Surrogate-model predictions for known or invented materials (not calculations):

Compound; Symmetry; Method; Remark; Result
amorphous La71Hf23Ta6 oxide; -; ML-r2SCAN+rVV10; a learned potential made the glass; Young's modulus 91 GPa
Rb3BO3; P21/c; ML-r2SCAN; -; incompressibility 32 GPa